Source of all values: a machine-learned model estimating the named method's output, not calculations or measurements. Some random noise has been added.

With ML-HSE06, the binding energy Eb for neutral pair from neutral constituents (positive = bound) for a scandium–lithium defect pair (Sc_Si–Li_i) in zinc-blende GeSi (an ordered alloy) is about 1.40 eV.
With ML-HSE06, the defect-pair binding energy (all species neutral, positive for attraction) for single-layer MoS₂ containing indium on the Mo sublattice and an added copper atom on top of the layer as nearest neighbours is 2.1 eV.
ML-HSE06 | the complex formed by a N interstitial and a Mn interstitial in α-Ge | pairing energy (neutral defects, positive if bound) | 2.2 eV
When the Nb_Ge-H_Ge associate in Ge is treated with ML-HSE06, the binding energy (positive if they attract) (between neutral defects) is 2.5 eV.
The entry for Cr on B's site next to Zr on B's site in cubic BAs (F-43m) records the ML-HSE06 complex binding energy (> 0 is attractive) for neutral pair from neutral constituents as 0.31 eV.
Result for the arsenic-on-Si substitution at the interface that Si(001) forms with Os (remark: an idealized interface), ML-r2SCAN level, segregation energy (best interface site versus semiconductor bulk, negative values favour pile-up): -0.7 eV.
ML-HSE06 | a vacancy of Se next to interstitial Au in zinc-blende ZnSe (F-43m) | pair binding energy for neutral pair from neutral constituents (isolated defects minus complex) | 4.24 eV
ML-HSE06 interstitial binding energy (relative to the existing neutral cluster and a distant neutral interstitial, positive if bound) for the defect in diamond-cubic Ge made by adding a single tungsten interstitial to a monovacancy with three As substituted in its first shell: about 2.40 eV.
